However they are worded, all statements below give machine-learned estimates of the named method's results, not calculations or measurements. Some random noise has been added.

In the case of an Au_{Ca}-Pd_{i} pair in fluorite CaF2, the binding energy Eb (energy released on pairing) for neutral pair from neutral constituents from ML-predicted HSE06 is 7.1 eV.
Within ML-predicted HSE06, the binding energy (positive if they attract) (between neutral defects) for ruthenium in an interstitial position next to an yttrium vacancy in cubic yttrium(III) oxide comes to 9.09 eV.
If ML-predicted HSE06 is used for single-layer MoSe2 containing substitutional Cl on the Se site and the Ti adatom as nearest neighbours, the resulting defect binding energy (pair and separate parts all uncharged, positive means bound) is 2.9 eV.
For the pairwise binding energy for a pair of adjacent defects in single-layer WS2 comprising the Cu-on-W substitution and an adsorbed Ru atom (remark: all defects neutral), the ML-predicted HSE06 value is 4.3 eV.
At the ML-predicted HSE06 level, the binding energy (positive if bound) for neutral pair from neutral constituents for a P–Na defect pair (P_{O}–Naᵢ) in ceria (ceric oxide) (Fm3̄m, no. 225) is 2.76 eV.
With exchange and correlation described by ML-predicted HSE06, the pairing energy (neutral defects, positive means attraction) for Mn on N's site next to interstitial Ag in Si2N2O (Cmc21) is 3.9 eV.
Going by ML-predicted HSE06, the neutral-state binding energy for the Pd adatom with Hf substituting for Mo as its nearest neighbour in single-layer MoSe2 should be 2.0 eV.
The ML-predicted HSE06 result for the binding energy (positive if they attract) (between neutral defects) of Cu on Si's site next to interstitial Pt in Si2N2O (Cmc21) is 4.9 eV.
Based on ML-predicted HSE06, the binding energy (positive if they attract) (between neutral defects) for a pair made of the S interstitial and H at the C position (S_i–H_C) in 3C-SiC (F-43m, no. 216) is estimated at 6.8 eV.
We report the ML-predicted HSE06 association energy (neutral defects, energy released on pairing) for the tantalum-bismuth pair (Ta_i–Bi_N) in zinc-blende boron nitride as about 0.7 eV.
ML-predicted HSE06 pairing energy for neutral defects (energy released on pairing) for Co replacing B next to an interstitial Cl atom in zinc-blende boron arsenide: 2.2 eV.
ML-predicted HSE06 puts the binding energy (separated minus paired, all defects neutral) for single-layer WSe2 containing the W monovacancy and the La_W substitutional defect as nearest neighbours at 0.9 eV.
Here the binding energy (positive if they attract) (between neutral defects) for a chlorine-for-oxygen substitution complexed with a chlorine interstitial defect in A-lanthana is given by ML-predicted HSE06 as 2.71 eV.
The short answer is that the ML-predicted HSE06 binding energy Eb for neutral defects (energy released on pairing) for the complex formed by interstitial vanadium and Ge on the Y site in cubic yttrium oxide (#206) is about 2.0 eV.
Estimated pair binding energy (neutral defects, > 0 is attractive) for a complex of Br at the C position and Se at the C position in zinc-blende CSi (ML-predicted HSE06): -0.2 eV.
Evaluating the pairing energy (neutral defects, > 0 is attractive) for the (Cr$_{i}$–B$_{i}$) defect complex in zinc blende CdTe with ML-predicted HSE06 gives about 3.15 eV.
